Ag5La4Y(111) slab [P4/mmm]; ML-DFT (r2SCAN); surface energy γ 0.91 J m-2
Sb2LiF12 in bilayer form; ML-r²SCAN+rVV10 (remark: this method failed a lab check); interlayer separation energy 0.269 J m-2
In0.25Al0.75As0.4375Sb0.5625–InAs1−xPx (x = 0.1875) heterointerface on GaSb(001); ML-HSE06 with spin–orbit coupling (remark: this method failed a lab check); VBM of In0.25Al0.75As0.4375Sb0.5625 relative to InAs0.8125P0.1875 0.15 eV
Y40Si16Bi7Sb [Pmmm]; ML-DFT (PBEsol); G-modulus 44.0 GPa
RbVO(P2O7) [P21/c], P vacancy; ML-r²SCAN with HSE06 band edges (remark: further charges may be stable); E(+1/0) - E_VBM 1.51 eV
In2Al3RuSr3 [P-62m], one aluminum and one indium atom with their lattice sites swapped, charge: 0; ML-DFT (r2SCAN); site-exchange energy for two neighboring atoms 0.14 eV
NiN2O6(211) slab [Pbcn]; ML-r²SCAN+U; ionization potential (IP) 7.65 eV
a-SiO2/(Tb,Sc)Ox/a-HfO2 (Tb:Sc = 75:25 in the interlayer); ML-DFT (r2SCAN) (remark: a learned potential made the glass; this method failed a lab check; the HfO2 is largely crystalline); threshold voltage shift ΔVth -0.359 V
largely disordered Hf3Ni/amorphous ZrO2 gate stack; ML-DFT (r2SCAN) (remark: a learned potential made the glass; this method failed a lab check); effective gate work function φm,eff 3.62 eV
F-43m SiC(110) on Pna21 BeSiN2(010); ML-r²SCAN+rVV10 (remark: this method failed a lab check); work of interfacial separation 2.87 J m-2
Pd(001) on ZrSiO4(101) (zircon structure); ML-r²SCAN+rVV10 with HSE06 band edges; n-type barrier height 3.60 eV
amorphous La21.8Si9.2Al4.6Sc2.7O61.8; ML-hybrid DFT (HSE06) (remark: a learned potential made the glass); predicted band gap including tail states 5.39 eV